# Neural-network predictions

1L MoSSe (S side down) on an Au(100) electrode by ML-r²SCAN+rVV10 with HSE06 band edges (remark: this method failed a lab check) -> φBn 0.51 eV
1L HfSe2 on a TaN(100) electrode by ML-r²SCAN+rVV10 with HSE06 band edges (remark: this method failed a lab check) -> φBn 0.16 eV
1L ZrSe2 on a TaN(110) electrode by ML-r²SCAN+rVV10 with HSE06 band edges (remark: this method failed a lab check) -> φBn 0.25 eV
monolayer TiS3 on Pd(100) by ML-r²SCAN+rVV10 with HSE06 band edges (remark: this method failed a lab check) -> φBn 0.30 eV